Estimates from a network trained on simulations for materials that may not exist:

Calculations on ScTeO3F (Pnna) with ML-DFT-r2SCAN yield an electron effective mass of 1.48 m0.
With ML-r2SCAN+U, we obtain for Cs3Y4V3Co2F28 (P2/c) an electron effective mass of 38 m0.
With ML-DFT-r2SCAN, we obtain for PbZr3O8 (P-4m2) an electron effective mass of 0.66 m0.
Calculations on PaSn2K3S6 (C2/m) with ML-DFT-r2SCAN yield an electron effective mass of 22.2 m0.
With ML-r2SCAN+rVV10, we obtain for Eu2GeI6 (P-31m) an electron effective mass of 0.75 m0.
With ML-r2SCAN+rVV10, we obtain for AcKSi4Se7 (C2/c) an electron effective mass of 0.89 m0.
Calculations on Cs4BrCl3 (Pm-3m) with ML-r2SCAN+rVV10 yield an electron effective mass of 0.40 m0.
Calculations on Ti18RbK7O40 (C2) with ML-r2SCAN+U yield an electron effective mass of 11.8 m0.